Estimated by a model fitted to DFT

Compound & Functional & Remark & Work of separation (WoS) [J/m2] \\
\hline
Fm-3m LaMg3(111) on P6/mmm TaB2(10-12) & surrogate r2SCAN+rVV10 & - & 2.85 \\
cubic CoSi2(110) with a rhombohedral LiPb(01-12) overlayer & surrogate r2SCAN+rVV10 & - & 1.62 \\
body-centered cubic W(110) with a hexagonal Ru2B3(10-10) overlayer & surrogate r2SCAN+rVV10 & - & 5.4 \\
tetragonal MnPd(101) with a C49 HfGe2(010) overlayer & surrogate r2SCAN+rVV10 & - & 2.99 \\
tetragonal RbAgO(110) with a cubic RuAl(110) overlayer & surrogate r2SCAN+rVV10 & this method failed a lab check: work of separation & 0.77 \\
tetragonal Nb4O5(201) with a face-centered cubic Au(111) overlayer & surrogate r2SCAN+rVV10 & - & 1.65 \\
P63/mmc Co(10-10) on Pbca HfO2(010) & surrogate r2SCAN+rVV10 & this method failed a lab check: work of separation & 1.76 \\
Fm-3m TaC(100) on Fddd TiGe2(111) & surrogate r2SCAN+rVV10 & - & 1.37 \\